Machine-learning estimates for known or invented materials (not calculations).

| formula | space group | case | functional | remark | result |
|---|---|---|---|---|---|
| tetragonal Fe2NbVO8 | #119 | - | ML-HSE | - | estimated band gap 2.93 eV |
| tetragonal Os3Ga2Ge3 | #118 | temperature: 300 K | ML-r²SCAN | - | isotopically pure lattice thermal conductivity 2.26 W/(m K) |
| magnesium chloride (0001)/platinum tetrafluoride (010) interface | - | - | ML-r2SCAN+rVV10 | this method failed a lab check | work of separation 0.14 J/m² |
| calcium hydride chloride (001)/beryllium oxide (10-10) heterostructure | - | - | ML-r2SCAN+rVV10 with HSE06 band edges | - | valence offset (film less substrate) 1.01 eV |
| Mg4Ag3Zn | R-3m | - | ML-r²SCAN | - | plasma frequency 7.91 eV |
| orthorhombic Sr2ZnSe3 (101) surface | #62 | - | ML-r2SCAN+rVV10 | - | surface energy 0.65 J/m² |
| Os(0001) on Ta-ended TaN(0001) (tungsten carbide structure) | - | - | ML-r2SCAN+rVV10 | this method failed a lab check | work of separation 6.56 J/m² |
| tetragonal CsBa2Sr4Ca2H5S6 | #139 | - | ML-HSE | - | estimated band gap 3.26 eV |
| tetragonal Hf5Si4 | #92 | - | ML-r²SCAN | - | shear modulus 95 GPa |
| triclinic Tl3PSe5O13 | #2 | - | ML-r²SCAN | without LO-TO splitting | highest zone-center phonon frequency 1002 cm⁻¹ |
| AlxGa1−xP (x = 0.8125)/InxGa1−xP (x = 0.3125) heterojunction, pseudomorphic on GaP(110) | - | - | ML-HSE06 + SOC | this method failed a lab check | electron barrier from the first layer into the second 0.22 eV |
| sodium iodide (100) with a LaRu2(111) overlayer | - | - | ML-r2SCAN+rVV10 with HSE06 band edges | this method failed a lab check | electron barrier 0.90 eV |
| tetragonal VPt4Zn2Ga | #123 | - | ML-r²SCAN | - | estimated band gap 0.00 eV |
| orthorhombic strontium orthogermanate | #62 | Sr diffusion via vacancies, ion charge: 2, path: the easiest | ML-r2SCAN on a learned potential's paths | - | migration barrier 1.01 eV |
| orthorhombic barium zirconate | #62 | neutral O monovacancy, in the oxygen-rich limit | ML-r²SCAN | - | formation energy 6.94 eV |
| amorphous Ti90Al10 oxide | - | - | ML-r2SCAN+rVV10 | a learned potential made the glass | Young's modulus 127 GPa |